magnesium manganese boride (MgMnB) (P4/nmm) / ML-DFT-r2SCAN / smallest principal value of unscreened ħω_p 1.90 eV
scandium sulfide (Sc4S) (R-3m) / ML-DFT-r2SCAN / smallest principal value of unscreened ħω_p 1.21 eV
Zr4TaN4 (I4/m) / ML-DFT-r2SCAN / smallest principal value of unscreened ħω_p 3.32 eV
iridium iron silicide (IrFeSi) (Pmn21) / ML-DFT-r2SCAN / smallest principal value of unscreened ħω_p 2.49 eV
Mn-Au compound MnAu3 (I4/mmm) / ML-DFT-r2SCAN / smallest principal value of unscreened ħω_p 5.86 eV
As2SeTeY4 (P2/m) / ML-r2SCAN+rVV10 / smallest principal value of unscreened ħω_p 3.62 eV
titanium cobalt germanide (Ti2Co3Ge) (P63/mmc) / ML-DFT-r2SCAN / smallest principal value of unscreened ħω_p 2.56 eV
Y4ZnInRh2 (R-3m) / ML-DFT-r2SCAN / smallest principal value of unscreened ħω_p 4.30 eV
ScVZn4 (F-43m) / ML-DFT-r2SCAN / smallest principal value of unscreened ħω_p 2.85 eV
Y3Ru2Ge (P4/mmm) / ML-DFT-r2SCAN / smallest principal value of unscreened ħω_p 4.00 eV
palladium indium germanide (Pd2InGe) (P21/m) / ML-DFT-r2SCAN / smallest principal value of unscreened ħω_p 4.80 eV
Au-Ta-Zr compound Au8TaZr2 (P2/m) / ML-DFT-r2SCAN / smallest principal value of unscreened ħω_p 2.93 eV
yttrium indium hafnium phosphide (Y2InHfP4) (P2/m) / ML-DFT-r2SCAN / smallest principal value of unscreened ħω_p 3.09 eV
Ba2CuAu2 (Immm) / ML-DFT-r2SCAN / smallest principal value of unscreened ħω_p 2.95 eV
Mg-Ag-Cu compound MgAg7Cu4 (P-3m1) / ML-DFT-r2SCAN / smallest principal value of unscreened ħω_p 7.85 eV
CHf3Mg3N8TaTi2 (P4mm) / ML-DFT-r2SCAN / smallest principal value of unscreened ħω_p 3.25 eV